Rough figures, taken from calculations and perturbed at random.

At the approximate HSE06 level, the (2+/0) thermodynamic transition level below the conduction band edge for Ge on La's site next to Ge on La's site in hexagonal La2O3 (P-3m1) is 2.30 eV.
In the approximate r2SCAN description of a (112̄4) grain boundary in Ru with C substituted at the small-volume site, the grain boundary segregation energy per defect is about -0.95 eV.
Approximate HSE06 | the Al(Ga)-Gaᵢ associate in beta-gallia (C2/m) | binding energy E_b for Fermi energy at mid-gap (positive = bound) | -0.1 eV
The approximate r²SCAN (VASP, unrelaxed) number for the segregation energy relative to the bulk of Se_Ge at the a-Ti₀.₅₀(Si,Ge)0.50/Si₀.₅Ge₀.₅ contact (plane 5, site 8, 1 Ge + 3 Si neighbours, wide sample 3) is about -0.70 eV.
The approximate HSE06 functional places the dopant energy in bulk In₀.₅Al₀.₅As relative to bulk In₀.₅Ga₀.₅As for substitutional Sn on the Al, Ga or In site at the In₀.₅Al₀.₅As/In₀.₅Ga₀.₅As(001) heterointerface (1.44×10¹⁴ cm⁻²) at about 0.05 eV.
Going by approximate HSE06, the (+/0) thermodynamic transition level above the valence band edge for Cl on S's site next to W on Mo's site in 2H-MoS2 (P63/mmc) should be about 0.8 eV.
Within approximate r²SCAN+rVV10 with HSE06 band edges, the valence band offset E_v(Si) − E_v(Si₂N₂O) for the cubic Si(111)/orthorhombic Si₂N₂O(010) interface comes to 2.37 eV.
For In0.8125Al0.0625Ga0.125P/In0.75Ga0.25As0.875P0.125 on InP(001), we find the approximate HSE06 with spin–orbit coupling conduction band offset E_c(In₀.₇₅Ga₀.₂₅As₀.₈₇₅P₀.₁₂₅) − E_c(In₀.₈₁₂₅Al₀.₀₆₂₅Ga₀.₁₂₅P) to be -0.32 eV.
Within the approximate r²SCAN (VASP, relaxed, spin orbit: False) approximation, the segregation energy relative to the bulk for the antimony dopant occupying germanium site 3 in atomic layer 1, adjacent to 1 Ti and 3 Si atoms, at the interface of amorphous Ti₀.₅₀(Si,Ge)0.50 on Si₀.₅Ge₀.₅ (sample 21) takes the value about -0.88 eV.
Approximate r2SCAN | Li on Ga's site next to P on N's site in wurtzite GaN (P63mc) (remark: Li_Ga–P_N can rearrange into a lower defect) | ΔE relative to the closest pair (lowest found, q = -2, d = 3.73 Å) | -0.15 eV
Approximate PBE0 | the Al(Hf)-F(O) associate in monoclinic hafnium dioxide | binding energy E_b for Al(Hf)⁰ + F(O)⁺ -> (Al(Hf)–F(O))⁺ (positive = bound) | about 0.03 eV
For In0.5625Al0.4375P/Al0.6875Ga0.3125As on GaAs(001), approximate HSE06 with spin–orbit coupling gives the valence band offset E_v(In₀.₅₆₂₅Al₀.₄₃₇₅P) − E_v(Al₀.₆₈₇₅Ga₀.₃₁₂₅As) as about -0.15 eV.
Q: What is the approximate r²SCAN (Ansatz, on VASP's structure) segregation energy relative to the bulk for P at film void site 1 (neighbors Ti ×1, Ge ×2, Si ×4) in a-Ti₀.₅₀(Si,Ge)0.50/Si₀.₅Ge₀.₅ contact stack sample #14? A: about 1.01 eV.
For a system consisting of the ScOBr/PtSTe vdW heterojunction, the approximate r²SCAN+rVV10 with HSE06 band edges conduction band offset E_c(ScOBr) − E_c(PtSTe) is about 0.03 eV.
Using approximate r2SCAN, we find that the ΔE relative to the closest pair (lowest found, q = -1, d = 3.73 Å) for F on O's site next to Mg on Hf's site in monoclinic HfO2 (P21/c) is about 0.7 eV.
What does approximate HSE06 with spin–orbit coupling give for the conduction band offset E_c(Ge) − E_c(Si) of the interface of Si with Ge (substrate: Si(110))? about 0.29 eV.
